Machine-learning estimates, not calculations

{"compound": "monoclinic HfO2", "space_group": "P2_1/c", "system": "calcium substitutional on hafnium complexed with vanadium at an interstitial site", "method": "ML-predicted HSE06 hybrid DFT", "pair binding energy (Ca_Hf^0 + vanadium_i^3+ ⇌ (Ca_Hf-vanadium_i)^3+, positive = bound) [eV]": 0.42}
{"compound": "3C-SiC", "system": "Cl on C's site next to N on C's site", "method": "estimated HSE06", "remark": "shallow levels aren't counted", "+3/+2 thermodynamic level (from VBM) [eV]": 1.2}
{"compound": "GaN", "system": "Mo_Ga–V_Ga complex [0], wurtzite", "method": "ML-predicted r2SCAN", "diffusion barrier [eV]": 2.76}